| Compound | Symmetry | Functional | Remark | Result |
|---|---|---|---|---|
| orthorhombic BaAuScSe3 | Cmcm, No. 63 | ML-r2SCAN+SOC | - | r2SCAN gap with SOC 1.05 eV |
| tetragonal SnNaV(P2O7)2 | I41/acd, No. 142 | ML-r2SCAN+U | - | m_h* (DOS) 13.1 m_0 |
| tetragonal CaHg4Te5 | I4/mmm, No. 139 | ML-r2SCAN+rVV10 | - | elastic tensor component C12 40 GPa |
| SrCaZn5Cu4 | I4/mmm | ML-r2SCAN | - | imaginary part of the dielectric function at 633 nm 11.7 |
| orthorhombic MgTlF5 | Immm, No. 71 | ML-r2SCAN shifted to the HSE06 gap | - | double refraction at long wavelengths 0.049 |
| Ga(010) on MgF2(110) (rutile structure) | - | ML-r2SCAN+rVV10 | this method failed a lab check | min(W_sep, 2γ_metal) 0.439 J m-2 |
| triclinic Ca6Ge6N2O15 | P1, No. 1 | ML-HSE06 | - | density 3.91 g/cm^3 |
| glassy SiBNH (atomic ratio Si:B:N:H = 36:5:12:47, 1.886 g/cm3) | - | ML-r2SCAN+rVV10 | a learned potential made the glass; the potential biases the coordination | ⟨CN⟩ 3.8 |
| monoclinic caesium copper trichloride | P21/c, No. 14 | ML-r2SCAN | - | ⟨ω_ph⟩ 136 cm⁻¹ |
| Fe3Ge2Pd | Cmmm | ML-r2SCAN | - | root mean square (RMS) electron velocity on the Fermi surface 4.62 ×10⁵ m/s |
| Mg12H12Eu2O16 | P-1 | ML-r2SCAN+rVV10 shifted to the HSE06 gap | - | n(589 nm) 1.77 |
| monoclinic Cs2LiAl2BF12 | P2/c, No. 13 | ML-r2SCAN | - | sub-gap reflectivity R 0.0283 |
| monoclinic Ba4Ir3C5 | C2/m, No. 12 | ML-r2SCAN | - | magnetization M 0.000 μB per atom |
| monoclinic Cs3Rb3Co2Se6 | C2/m, No. 12 | ML-r2SCAN | - | splitting between the lowest and second-lowest conduction bands 0.10 eV |
| orthorhombic AgClO2F2 | Pca21, No. 29 | ML-r2SCAN shifted to the HSE06 gap | - | refractive index at 589 nm for light polarized along c 1.86 |
| orthorhombic Sc2ZnBi2S7 | Cmmm, No. 65 | ML-r2SCAN+rVV10 | - | electron density-of-states effective mass 0.87 m_0 |